# Values estimated by a neural network for real and hypothetical materials (not simulated directly)

When largely disordered BaY on amorphous ZrO2 with 2 O/nm² between them is calculated with ML-r²SCAN (remark: a learned potential made the glass), the unrelaxed work of separation is 4.14 J/m².
When Cu2TiS3(110) surface (space group Cmc21) is calculated with ML-r2SCAN+rVV10, the surface energy is 0.49 J/m2.
When the interface between ScIr and β-Ga2O3(-201) is calculated with ML-r2SCAN with HSE06 band edges (remark: this method failed a lab check), the electron barrier is -0.26 eV.
When ordered Rb2Te0.8Se0.2(101) surface (space group I4/m) (from the bulk band edges) is calculated with ML-HSE, the ionization energy is 3.69 eV.
We ran ML-r2SCAN with HSE06 band edges on LaNi3 on diamond(001) (remark: this method failed a lab check) and found that its electron barrier is 4.19 eV.
We ran ML-r²SCAN on TaCo(111) surface (space group Fd-3m) and found that its work function is 4.00 eV.
We ran ML-r²SCAN on OsSn (space group P213) and found that its shear modulus is 55 GPa.
When InNb3O9 (space group P21/m) is calculated with ML-r²SCAN (remark: without LO-TO splitting), the highest zone-center phonon frequency is 933 cm-1.
When YAgS2 (space group P3m1) is calculated with ML-r²SCAN, the hole mass is 0.99 m_e.
When the crystalline Ta3Zr/a-HfO2 interface, interfacial oxygen 7 nm⁻² is calculated with ML-r²SCAN (remark: a learned potential made the glass), the unrelaxed work of separation is 2.65 J/m².
When FeSnAs(100) surface (space group Pmmn) is calculated with ML-r2SCAN+rVV10, the work function is 4.55 eV.
We ran ML-HSE on Ca2YGaS5 (space group Cmc21) and found that its predicted band gap is 2.85 eV.